ML-DFT-r2SCAN gives Ti₄ON₃ [Pm3̄m, no. 221] an intrinsic resistivity at 300 K of 28.0 μΩ cm.

an ML model of the study of a defect (r2SCAN+rVV10, against HSE06's band edges) gives the Cd interstitial in ZrSnO₃ [R3̄, no. 148] (remark: further charges may be stable) a defect formation energy at mid-gap under the most favorable growth conditions of 1.70 eV.

ML-DFT-r2SCAN predicts that a (101) slab of ScNiC₂ [P4/nmm, no. 129] has a WF of 3.26 eV.

ML-DFT-r2SCAN predicts that NaEuB₃S₆ [Cc, no. 9] has a formation energy per atom of -1.05 eV per atom.